Predictions of a model fitted to DFT for real and hypothetical materials (not first-principles results):

Within ML-r²SCAN with HSE06 band edges, Ge(001) covered by Ag₃In (remark: this method failed a lab check) is found to have an n-type SBH of 0.66 eV.
Within ML-r²SCAN with HSE06 band edges, Si(111) covered by Ti₃Pt₅, with Ga segregated at the interface (remark: this method failed a lab check) is found to have an n-type SBH of 0.65 eV.
Ge(001) covered by MgY was studied in ML-r²SCAN with HSE06 band edges (remark: this method failed a lab check), where its n-type SBH equals 0.28 eV.
Within ML-r²SCAN with HSE06 band edges, CdSe(10-10) covered by RhSn₂ (remark: this method failed a lab check) is found to have an n-type SBH of 0.01 eV.